About these data: all values are estimated by a machine-learned model of the named method and are neither calculated nor measured. Some random noise has been added.

For the E_bind (> 0 is attractive) for neutral defects of an interstitial C atom next to W at the In position in ZB indium(III) phosphide, estimated HSE06 yields 2.56 eV.
Going by estimated r2SCAN, the interfacial segregation energy (energy at the preferred interface site, taking the semiconductor interior as zero) for Be on Si(110) with substitutional Be at the interface (remark: an idealized interface) should be -1.95 eV.
Property: relaxed film-substrate work of separation; system: an interface holding Si at 0.38 monolayer coverage between Fe(110) and HfC(001) (remark: this method has passed no lab check, and failed one on pairs that react); estimated r2SCAN+rVV10 value: 2.6 J/m2.
With exchange and correlation described by estimated r2SCAN+rVV10, the interfacial work of separation (both surfaces relaxed, impurity retained by the one that binds it more strongly) for B-terminated ZrB2(0001) covered first with 11.5 atoms of H per square nanometre and then with Ru(0001) (remark: this method has passed no lab check, and failed one on pairs that react) is 2.2 J/m2.
Question: For HfAl3 on Ge(110) with the F interstitial at the interface (remark: an idealized interface), what is the interface segregation energy in estimated r2SCAN? Answer: -1.9 eV.
[estimated HSE06] The capture energy (drop in energy on adding one neutral interstitial to the neutral cluster) for the complex formed when the S interstitial joins the vacancy-dopant cluster Mg3V in α-germanium is 4.9 eV.
Q: What is the estimated r2SCAN relaxed work of separation (impurity left on the energetically preferred surface) for the Tl(0001)-on-PtSi(011) interface carrying H at 8.6 atoms per nm² (remark: not checked against measurements)? A: 0.24 J/m2.
According to estimated r2SCAN, the segregation energy per atom (most stable interface position minus a position inside the semiconductor) for W at an interstitial site at the boundary between Ge(001) and a film of Hf2Ni (remark: an idealized interface) equals about -3.0 eV.
Next is a layer of Pd(001) on a substrate of rutile-structured TiO2(110) with C impurities at 3.9e14 cm⁻² sandwiched between them (remark: this method failed a lab check: a work of adhesion's change between two substrates), where estimated r2SCAN+rVV10 puts the interfacial work of separation (both surfaces relaxed, impurity retained by the one that binds it more strongly) at about 1.2 J/m2.
Next is tantalum at an interstitial site next to fluorine at an interstitial site (Ta_i–F_i) in monoclinic gallia, where estimated HSE06 puts the binding energy (positive if they attract) (between neutral defects) at 4.3 eV.
Question: For an extra Ru atom between lattice sites at the buried interface of Mo3Ge-covered Ge(111) (remark: an idealized interface), what is the bulk-to-interface transfer energy (dopant energy at the best interface site minus that in the semiconductor) in estimated r2SCAN? Answer: -2.1 eV.
System: Y2O3 on Si(001) with an extra Zn atom between lattice sites at the interface (remark: an idealized interface; a learned potential made the glass); functional: estimated r2SCAN; dopant segregation energy (positive if the dopant prefers the semiconductor interior to every interface site): -0.7 eV.
At the estimated r2SCAN level, the interface segregation energy (referenced to the dopant inside the semiconductor, negative if the best interface site attracts it) for B at a site normally held by Si at an interface site in the Hf0.7Al0.3O1.59N0.18/SiGe(001) stack (remark: an idealized interface; a learned potential made the glass) is -0.31 eV.
Estimated HSE06 | the complex formed when one Zn atom in an interstitial position joins a cluster of three B substituted next to a vacancy in α-germanium | trap binding energy (last interstitial only, all species neutral, positive if trapped) | 4.6 eV
Estimated r2SCAN puts the minimum segregation energy (interface minus semiconductor interior, at the most favourable site) for the Ti_i defect at the interface that Si(110) forms with Nb3Pt (remark: an idealized interface) at about -1.7 eV.
